Surrogate-model predictions

Mn_Hf-Be_i in monoclinic HfO2 was studied in ML-estimated HSE06, where its binding energy (positive if they attract) (Fermi level at the conduction band's bottom) equals 0.56 eV.
H_i-Mn_i in 3C-SiC (F-43m) was studied in estimated HSE06 (remark: shallow levels aren't counted), where its transition level above valence band (+2/+1) equals 0.98 eV.